Surrogate-model predictions

{"compound": "monoclinic Ga2O3", "system": "(W_Ga + Zr_Ga) complex", "method": "estimated HSE06 hybrid DFT", "remark": "shallow levels aren't counted", "(+2/+1) CTL above the VBM [eV]": 3.17}
{"compound": "HfZrO4", "space_group": "Pc", "system": "As on Hf's site next to Be on Hf's site, an ordered alloy", "method": "ML-estimated HSE06 hybrid DFT", "remark": "shallow levels aren't counted", "(+1/−1) CTL above the VBM [eV]": 1.27}
{"compound": "zinc blende InP", "space_group": "F-43m", "system": "(F_P + P_In) complex", "method": "ML-HSE06 hybrid DFT", "remark": "shallow levels aren't counted", "(+2/+1) CTL above the VBM [eV]": 0.97}
{"compound": "rutile TiO2", "system": "(I_O + Cr_i) complex", "method": "ML-predicted HSE06 hybrid DFT", "remark": "shallow levels aren't counted", "(+3/+2) CTL above the VBM [eV]": 2.31}
{"compound": "zircon-type HfSiO4", "system": "(Ba_Hf + La_Hf) complex", "method": "surrogate HSE06 hybrid DFT", "remark": "shallow levels aren't counted", "(+2/+1) CTL above the VBM [eV]": 0.04}
{"compound": "ZB GaAs", "system": "(Ga_As + K_Ga) complex", "method": "surrogate HSE06 hybrid DFT", "remark": "shallow levels aren't counted", "(−1/−2) CTL above the VBM [eV]": 0.83}
{"compound": "wurtzite BeO", "space_group": "P6_3mc", "system": "Ag substitutional on Be next to the vanadium interstitial", "method": "ML-estimated HSE06 hybrid DFT", "remark": "shallow levels aren't counted", "(−2/−3) CTL above the VBM [eV]": 9.44}
{"compound": "ceria (CeO2)", "space_group": "Fm-3m", "system": "Mg on Ce's site next to interstitial Mn", "method": "ML-HSE06 hybrid DFT", "remark": "shallow levels aren't counted", "acceptor ionization energy (0/−1) [eV]": 2.68}
{"compound": "Si-I", "system": "(Ag_Si + Mn_i) complex", "method": "ML-estimated HSE06 hybrid DFT", "remark": "shallow levels aren't counted", "(+2/+1) CTL above the VBM [eV]": 0.09}
{"compound": "sinoite (Si2N2O)", "system": "(C_N + Sr_Si) complex", "method": "ML-HSE06 hybrid DFT", "remark": "shallow levels aren't counted", "(−2/−3) CTL above the VBM [eV]": 4.48}
{"compound": "ZrSiO4", "space_group": "I41/amd", "system": "As on O's site next to Ta on Zr's site", "method": "ML-predicted HSE06 hybrid DFT", "remark": "shallow levels aren't counted", "(+2/+1) CTL above the VBM [eV]": 2.2}
{"compound": "baddeleyite-type HfO2", "system": "(Mn_Hf + N_O) complex", "method": "estimated HSE06 hybrid DFT", "remark": "shallow levels aren't counted", "(+1/0) CTL above the VBM [eV]": 2.13}
{"compound": "CaF2", "space_group": "Fm-3m", "system": "Sn on Ca's site next to Y on Ca's site", "method": "ML-estimated HSE06 hybrid DFT", "remark": "shallow levels aren't counted", "(−1/−3) CTL above the VBM [eV]": 9.21}
{"compound": "4H-SiC", "system": "(Ga_Si + N_Si) complex", "method": "estimated HSE06 hybrid DFT", "remark": "shallow levels aren't counted", "acceptor ionization energy (0/−1) [eV]": 2.49}
{"compound": "hexagonal La2O3", "system": "(Mo_La + Cr_i) complex", "method": "ML-HSE06 hybrid DFT", "remark": "shallow levels aren't counted", "(+3/+2) CTL above the VBM [eV]": 2.74}
{"compound": "InGaZnO4", "space_group": "P2/m", "system": "Sn on Ga's site next to Te on O's site, an ordered alloy", "method": "estimated HSE06 hybrid DFT", "remark": "shallow levels aren't counted", "(+2/+1) CTL above the VBM [eV]": 0.69}
{"compound": "alpha-quartz SiO2", "space_group": "P3_221", "system": "(Be_Si + O_Si) complex", "method": "ML-predicted HSE06 hybrid DFT", "remark": "shallow levels aren't counted", "(+1/0) CTL above the VBM [eV]": 1.11}
{"compound": "θ-Al2O3", "system": "(Si_Al + Ti_Al) complex", "method": "ML-HSE06 hybrid DFT", "remark": "shallow levels aren't counted", "(+2/+1) CTL above the VBM [eV]": 3.09}
{"compound": "cubic In2O3", "system": "(Be_In + O_i) complex", "method": "estimated HSE06 hybrid DFT", "remark": "shallow levels aren't counted", "acceptor ionization energy (0/−1) [eV]": 1.77}
{"compound": "wurtzite AlN", "space_group": "P6_3mc", "system": "(In_Al + N_i) complex", "method": "ML-HSE06 hybrid DFT", "remark": "shallow levels aren't counted", "acceptor ionization energy (0/−1) [eV]": 2.67}
{"compound": "sphalerite (ZnS)", "system": "(Te_S + Be_i) complex", "method": "estimated HSE06 hybrid DFT", "remark": "shallow levels aren't counted", "(+2/0) CTL above the VBM [eV]": 2.46}
{"compound": "rhombohedral LaAlO3", "space_group": "R-3c", "system": "W on Al's site next to Zn on Al's site", "method": "surrogate HSE06 hybrid DFT", "remark": "shallow levels aren't counted", "acceptor ionization energy (0/−1) [eV]": 4.63}
{"compound": "alpha-SnO", "space_group": "P4/nmm", "system": "Ga on Sn's site next to I on O's site", "method": "ML-estimated HSE06 hybrid DFT", "remark": "shallow levels aren't counted", "(+1/0) CTL above the VBM [eV]": 0.09}
{"compound": "2H-MoS2", "space_group": "P63/mmc", "system": "Li on Mo's site next to Zr on Mo's site", "method": "ML-HSE06 hybrid DFT", "remark": "shallow levels aren't counted", "(−2/−3) CTL above the VBM [eV]": 0.99}
{"compound": "BN", "space_group": "F-43m", "system": "C on B's site next to Hf on B's site", "method": "ML-predicted HSE06 hybrid DFT", "remark": "shallow levels aren't counted", "acceptor ionization energy (0/−1) [eV]": 5.28}
{"compound": "2H-WSe2", "system": "(Be_W + La_W) complex", "method": "estimated HSE06 hybrid DFT", "remark": "shallow levels aren't counted", "(−1/−2) CTL above the VBM [eV]": 0.94}
{"compound": "zinc blende GaSb", "space_group": "F-43m", "system": "(F_Sb + Se_Sb) complex", "method": "surrogate HSE06 hybrid DFT", "remark": "shallow levels aren't counted", "(+3/+1) CTL above the VBM [eV]": 0.03}
{"compound": "monoclinic ZrO2", "space_group": "P21/c", "system": "Zn on Zr's site next to interstitial Cl", "method": "ML-estimated HSE06 hybrid DFT", "remark": "shallow levels aren't counted", "acceptor ionization energy (0/−1) [eV]": 1.42}
{"compound": "rutile SnO2", "space_group": "P4_2/mnm", "system": "(Fe_Sn + Na_Sn) complex", "method": "ML-HSE06 hybrid DFT", "remark": "shallow levels aren't counted", "(−1/−2) CTL above the VBM [eV]": 1.56}
{"compound": "hexagonal GaN", "system": "(C_Ga + Zr_Ga) complex", "method": "estimated HSE06 hybrid DFT", "remark": "shallow levels aren't counted", "(+2/+1) CTL above the VBM [eV]": 2.67}
{"compound": "C", "space_group": "Fd-3m", "system": "H on C's site next to Re on C's site", "method": "surrogate HSE06 hybrid DFT", "remark": "shallow levels aren't counted", "(+2/+1) CTL above the VBM [eV]": 1.06}
{"compound": "rutile GeO2", "space_group": "P4_2/mnm", "system": "(In_Ge + K_Ge) complex", "method": "ML-predicted HSE06 hybrid DFT", "remark": "shallow levels aren't counted", "(−3/−4) CTL above the VBM [eV]": 2.38}